Learned estimates of DFT results for known or invented materials

ML-r2SCAN with HSE06 band edges run on xenotime-type lanthanum phosphate, point defect v_O (remark: further charges may be stable) finished: transition level above valence band (+1/0) = 2.64 eV
ML-r2SCAN with HSE06 band edges run on OsOCl2 (Immm), point defect Os_Cl (remark: further charges may be stable) finished: transition level above valence band (+1/0) = 0.61 eV
ML-hybrid DFT (HSE06) run on NaLiWO4 (R-3), Mg on Na's site (remark: further charges may be stable) finished: transition level above valence band (+1/0) = 5.31 eV
ML-hybrid DFT (HSE06) run on potassium magnesium silver chloride KMg2AgCl6 (Pnma), point defect Al_Mg (remark: further charges may be stable) finished: transition level above valence band (+1/0) = 3.97 eV
ML-DD-RSH-CAM run on C4H5AgO2 (P21/c), point defect v_H (remark: further charges may be stable) finished: transition level above valence band (+1/0) = 1.63 eV
ML-r2SCAN with HSE06 band edges run on silver niobium oxide AgNb3O8 (Ibam), point defect Mo_Nb (remark: further charges may be stable) finished: transition level above valence band (+1/0) = 2.35 eV
ML-hybrid DFT (HSE06) run on zinc beryllium selenide Zn3BeSe4 (P-43m), point defect Se_Zn (remark: further charges may be stable) finished: transition level above valence band (+1/0) = 0.66 eV
ML-r2SCAN with HSE06 band edges run on defect spinel Ti3Zn2O8, point defect Cl_O (remark: further charges may be stable) finished: transition level above valence band (+1/0) = 3.94 eV
ML-hybrid DFT (HSE06) run on GaAlN2 (P-4m2), N on Ga's site (remark: further charges may be stable) finished: transition level above valence band (+1/0) = 2.12 eV
ML-hybrid DFT (HSE06) run on silver indium selenide AgIn5Se8 (P-42m), point defect Gd_Ag (remark: further charges may be stable; 4f levels left out) finished: transition level above valence band (+1/0) = 1.17 eV
ML-DD-RSH-CAM run on Ba2S6O21 (P-1), point defect v_O (remark: further charges may be stable) finished: transition level above valence band (+1/0) = 3.19 eV
ML-DD-RSH-CAM run on barium tantalum fluoride BaTaF7 (Pa-3), point defect W_Ta (remark: further charges may be stable) finished: transition level above valence band (+1/0) = 6.33 eV